At the ML-DFT-r2SCAN level, LiZn2VMoO8 (R3) shows an electron effective mass of 6.6 electron masses.
According to ML-DFT-r2SCAN, PaAl2PO8 (Cm) has an electron effective mass of 30 electron masses.
According to ML-DFT-r2SCAN, Ca2SeF2 (P-3m1) has an electron effective mass of 0.65 electron masses.
At the ML-r2SCAN+rVV10 level, B3N3H3F3 (R-3c) shows an electron effective mass of 0.63 electron masses.
At the ML-r2SCAN+rVV10 level, Ba2Ni(SO3)2·2H2O (P-1) shows an electron effective mass of 19.7 electron masses.
According to ML-r2SCAN+rVV10, Cs2BeVTe4 (Fddd) has an electron effective mass of 3.6 electron masses.
At the ML-DFT-r2SCAN level, K2BiTi2NbO9 (Pmm2) shows an electron effective mass of 1.21 electron masses.
According to ML-r2SCAN+U, without spin-orbit coupling, over all directions, ScTl2FeCoAu3O12 (P21/c) has an electron effective mass of 0.61 electron masses.